formula	space group	case	theory	remark	CBM depth below vacuum [eV]
tetragonal CuCdO2	I-42d	(310) slab, from the bulk band edges	ML-r2SCAN meta-GGA	-	5.07
triclinic PrTlP2S7	P1	(101) slab, from the bulk band edges	ML-r2SCAN+rVV10	4f levels left out	3.49
tetragonal ZnGe2P2	P-4	(100) slab, from the bulk band edges	ML-HSE06 hybrid DFT	-	4.00
monoclinic FeNiAg2F7	C2/c	(110) slab, from the bulk band edges	ML-r2SCAN+U	-	4.84
monoclinic Mg5Sr4RbP7	C2/m	(101) slab, from the bulk band edges	ML-HSE06 hybrid DFT	-	2.05
rhombohedral Fe4CoZnO8	R3m	(02-21) slab, from the bulk band edges	ML-r2SCAN meta-GGA	-	4.34
monoclinic Au2CaF8	P21/c	(010) slab, from the bulk band edges	ML-HSE06 hybrid DFT	-	6.28
Rb4ThMo4O16	I41/a	(211) surface, from the bulk band edges	ML-HSE06 hybrid DFT	-	2.38
tetragonal potassium tetrabromoplatinate	P4/mmm	(111) slab, from the bulk band edges	ML-r2SCAN+rVV10	-	4.22
Sn2Ti3O8	P3m1	(0001) surface, from the bulk band edges	ML-HSE06 hybrid DFT	-	3.27
tetragonal InGaBaTe4	P4/nbm	(100) slab, from the bulk band edges	ML-HSE06 hybrid DFT	-	4.45
monoclinic Al2Ca3P4	C2/c	(001) slab, from the bulk band edges	ML-HSE06 hybrid DFT	-	2.21
AgAsO3	P21/c	(10-2) surface, from the bulk band edges	ML-r2SCAN meta-GGA	-	5.63
monoclinic Nb2SnZnO8	C2/c	(110) slab, from the bulk band edges	ML-HSE06 hybrid DFT	-	4.53
tetragonal Bi2La2Te3S3	P-4	(102) slab, from the bulk band edges	ML-r2SCAN meta-GGA	-	4.10
monoclinic Yb5La11O24	C2	(110) slab, from the bulk band edges	ML-r2SCAN meta-GGA	-	2.36
SbBiO3	Pmm2	(132) surface, from the bulk band edges	ML-HSE06 hybrid DFT	-	2.63
tetragonal gallium antimonate	I41md	(110) slab, from the bulk band edges	ML-r2SCAN+U	-	6.52
tetragonal Rb3GeF7	P4/mbm	(110) slab, from the bulk band edges	ML-HSE06 hybrid DFT	-	0.24
orthorhombic scandia	Pbcn	(010) slab, from the bulk band edges	ML-r2SCAN meta-GGA	-	1.40
triclinic Al2Te3As3P	P-1	(001) slab, from the bulk band edges	ML-r2SCAN meta-GGA	-	4.13
monoclinic Cd2Mg2TeSe3	C2	(101) slab, from the bulk band edges	ML-HSE06 hybrid DFT	-	4.03
monoclinic Al3GaN4	Cm	(10-1) slab, from the bulk band edges	ML-r2SCAN meta-GGA	-	2.02
monoclinic ZnCd2Te3	Cc	(33-1) slab, from the bulk band edges	ML-r2SCAN+rVV10	-	4.11
hexagonal indium(III) phosphide	P63mc	(10-10) slab, from the bulk band edges	ML-HSE06 hybrid DFT	-	4.07
triclinic thulium titanate	P-1	(001) slab, from the bulk band edges	ML-HSE06 hybrid DFT	4f levels left out	2.79
orthorhombic LuLa7O12	I212121	(111) slab, from the bulk band edges	ML-r2SCAN meta-GGA	-	1.30
ZnGeO3	P-31c	(0001) surface, from the bulk band edges	ML-HSE06 hybrid DFT	-	3.32
Ca4Th2ZnCdS10	P21	(100) surface, from the bulk band edges	ML-r2SCAN meta-GGA	-	3.19
InCuSbWO6	Pbcm	(110) surface, from the bulk band edges	ML-r2SCAN meta-GGA	-	4.03
cubic hafnia	Fm-3m	(111) slab, from the bulk band edges	ML-r2SCAN meta-GGA	-	2.79
triclinic K2BeN4H8	P-1	(101) slab, from the bulk band edges	ML-r2SCAN meta-GGA	-	0.75